# Surrogate-model predictions (not calculations)

Within ML-r²SCAN+rVV10, Hf$_2$MoO$_7$ (R3c) is found to have a volume of 14.0 Å³/atom. Li$_3$Te$_6$PS$_{19}$ (Pmn2$_1$) was studied in ML-DFT-HSE06, where its predicted least direct gap equals 1.99 eV. Within ML-DFT-r2SCAN, V4CoIr5 (P4/mmm) is found to have an absorption of a small sphere in water (400 to 700 nm) of 7.84 μm²/μm³. Sc$_2$Si$_2$As$_6$RuAu$_6$ (Fm$\bar{3}$m) was studied in ML-DFT-r2SCAN, where its plasmonic quality −ε1/ε2 at 633 nm equals 0.05. Within ML-DFT-r2SCAN, Y$_2$MgGeO$_6$ (Pmc2$_1$) is found to have a vibrational free energy (100 K) of 67.1 meV/atom. P2TiNi2Pd2As4 (Pm) was studied in ML-DFT-r2SCAN, where its lowest plasma frequency equals 2.46 eV. Within ML-DFT-r2SCAN, Al8CoMo3W20 (R3) is found to have a density of 14.5 g/cm³. Within ML-DFT-r2SCAN, BaPd$_2$As$_2$ (P2$_1$/c) is found to have a magnetic moment of 0.000 μB/atom.